Estimated by a model fitted to DFT

Q: What does ML-estimated hybrid DFT (HSE06) give for diffusion of the B$_{\mathrm{Si}}$-V$_{\mathrm{Si}}$ complex in diamond-cubic Si (Fd$\bar{3}$m) (singly positive)?
A: The migration barrier is 2.25 eV.